Estimated by a model fitted to DFT

Formula, Functional, Remark, Work of separation [J/m²]
Cmcm ZrGe2(010) on Cc Cu2GeSe3(010), surrogate r2SCAN+rVV10, this method failed a lab check: work of separation, 1.8
MgAu(111) on a MgI2(0001) substrate, surrogate r2SCAN+rVV10, this method failed a lab check: work of separation, 0.3
ZnSb(100) on a BaO(100) substrate, surrogate r2SCAN+rVV10, -, 0.4
Pm-3m NiAl(111) on Fm-3m HfO2(110), surrogate r2SCAN+rVV10, this method failed a lab check: work of separation, 2.2
NdGa2(10-12) on a ZrAl3(001) substrate, surrogate r2SCAN+rVV10, -, 2.3
P-421c Pd4Se(001) on P4/nmm Ta2Se(001), surrogate r2SCAN+rVV10, -, 1.5
ZrW2(100) on a ScSi(010) substrate, surrogate r2SCAN+rVV10, -, 3.8
TaS3(10-1) on a BAs(110) substrate, surrogate r2SCAN+rVV10, this method failed a lab check: work of separation, 0.4
W2C(010) on a SrAg5(11-21) substrate, surrogate r2SCAN+rVV10, -, 2.7
WB2(10-12) on a TiAlN2(110) [rock salt (100)] substrate, surrogate r2SCAN+rVV10, -, 2.6
P63/mmc Hf(10-10) on P6/mmm TaB2(0001), surrogate r2SCAN+rVV10, -, 6.9
Cr2AlC(0001) on a CuAlS2(103) substrate, surrogate r2SCAN+rVV10, this method failed a lab check: work of separation, 2.8
C2/m Pt3Si(11-1) on P3221 SiO2(10-10), surrogate r2SCAN+rVV10, this method failed a lab check: work of separation, 2.3
Ir(110) on a Bi4Ge3O12(110) substrate, surrogate r2SCAN+rVV10, this method failed a lab check: work of separation, 2
Pd(111) on a KTbS2(0001) substrate, surrogate r2SCAN+rVV10, this method failed a lab check: work of separation, 0.5
YRh2(111) on a Gd2BiO2(001) substrate, surrogate r2SCAN+rVV10, -, 2.8
Zr2Ni(211) on a Ba2NF(10-14) substrate, surrogate r2SCAN+rVV10, this method failed a lab check: work of separation, 1.6
Al(001) bonded to Sn-terminated orthorhombic perovskite-structured CaSnO3(010), surrogate r2SCAN+rVV10, this method failed a lab check: a work of adhesion's change between two substrates, 2.5
P63/mmc Lu(10-10) on P42/mnm IrO2(101), surrogate r2SCAN+rVV10, -, 6.1
Zr9S2(001) on a Nb2B3(010) substrate, surrogate r2SCAN+rVV10, -, 4.1
Hf2Ge(112) on a hexagonal MoTe2(0001) substrate, surrogate r2SCAN+rVV10, this method failed a lab check: work of separation, 1.3
SrS(100) on an InSb(100) substrate, surrogate r2SCAN+rVV10, -, 0.4
ZrTe3(001) on a CoPt(001) substrate, surrogate r2SCAN+rVV10, -, 1.9
ThN(111) on a TaSb2(10-1) substrate, surrogate r2SCAN+rVV10, -, 2.2